Output of a DFT surrogate

Calculations on Na2PtTe3 [C2/m] with ML-r2SCAN+rVV10 yield a m<sub>e</sub>* of 0.35 mₑ. Calculations on CsTlSiTe<sub>3</sub> [C2/m, monoclinic] with ML-r2SCAN+rVV10 yield a m<sub>e</sub>* of 0.79 mₑ. Calculations on Na3MgNi4F14 [P21/c] with ML-r2SCAN+U yield a m<sub>e</sub>* of 15.6 mₑ. Calculations on C<sub>12</sub>H<sub>12</sub>N<sub>10</sub>PbO<sub>4</sub>S<sub>2</sub> [P-1, triclinic] with ML-r2SCAN+rVV10 yield a m<sub>e</sub>* of 6.9 mₑ. Calculations on Na<sub>2</sub>Pb<sub>2</sub>S<sub>3</sub> [R-3m, rhombohedral] with ML-r2SCAN+rVV10 yield a m<sub>e</sub>* of 0.30 mₑ. With ML-r2SCAN+rVV10, we obtain for SrP<sub>4</sub>S<sub>7</sub> [P-3m1, trigonal] a m<sub>e</sub>* of 0.45 mₑ. With ML-DFT-r2SCAN, we obtain for BaHf2Mg5P2O9 [Cm] a m<sub>e</sub>* of 0.75 mₑ. With ML-DFT-r2SCAN, we obtain for Mg<sub>2</sub>OS [Pmmn, orthorhombic] a m<sub>e</sub>* of 0.44 mₑ. Calculations on Li2Mg2In2GaH14Os [C2] with ML-DFT-r2SCAN yield a m<sub>e</sub>* of 0.86 mₑ. Calculations on Sc2Mn3Al4Fe3O18 [P-1] with ML-r2SCAN+U yield a m<sub>e</sub>* of 5.2 mₑ. Calculations on Ca10AlTi8NbSi10O50 [P-1] with ML-DFT-r2SCAN yield a m<sub>e</sub>* of 3.0 mₑ. With ML-DFT-r2SCAN, we obtain for Tl<sub>3</sub>TeF [Pm-3m, cubic] a m<sub>e</sub>* of 0.197 mₑ. With ML-DFT-r2SCAN, we obtain for Na<sub>5</sub>Nd<sub>4</sub>Au(BO<sub>3</sub>)<sub>6</sub> [Cm, monoclinic] a m<sub>e</sub>* of 1.09 mₑ. With ML-r2SCAN+U, we obtain for Nd<sub>2</sub>ZnMnO<sub>6</sub> [R3m, rhombohedral] a m<sub>e</sub>* of 1.63 mₑ. With ML-r2SCAN+rVV10, we obtain for MnGe<sub>2</sub>I<sub>6</sub> [P-31m, trigonal] a m<sub>e</sub>* of 0.55 mₑ. With ML-r2SCAN+rVV10, we obtain for Cs<sub>4</sub>TlBr<sub>6</sub> [R-3, rhombohedral] a m<sub>e</sub>* of 2.25 mₑ. Calculations on CaGa2Sb2O7 [R32] with ML-DFT-r2SCAN yield a m<sub>e</sub>* of 0.98 mₑ. Calculations on PbTiAs<sub>2</sub>O<sub>8</sub> [I-4m2, tetragonal] with ML-DFT-r2SCAN yield a m<sub>e</sub>* of 4.8 mₑ. Calculations on NaV<sub>2</sub>(SO<sub>3</sub>)<sub>2</sub>(OH)·H<sub>2</sub>O [P-1, triclinic] with ML-r2SCAN+U+rVV10 yield a m<sub>e</sub>* of 8.5 mₑ. Calculations on Rb<sub>3</sub>Eu<sub>2</sub>YO<sub>6</sub> [C2/m, monoclinic] with ML-DFT-r2SCAN yield a m<sub>e</sub>* of 12.9 mₑ. Calculations on Li2In3Si2AgC4O18 [R-3] with ML-DFT-r2SCAN yield a m<sub>e</sub>* of 0.60 mₑ. With ML-r2SCAN+rVV10, we obtain for Rb2Sc2HfTe6 [C2/m] a m<sub>e</sub>* of 0.71 mₑ. With ML-r2SCAN+rVV10, we obtain for C9H7ClN2 [P-1] a m<sub>e</sub>* of 5.5 mₑ. Calculations on Mg<sub>4</sub>SnN<sub>4</sub> [P-1, triclinic] with ML-DFT-r2SCAN yield a m<sub>e</sub>* of 0.214 mₑ.